Estimates, from a fitted model

If I recall correctly, Co18Mo18W4N9 has an ML-estimated Debye temperature of 520 K.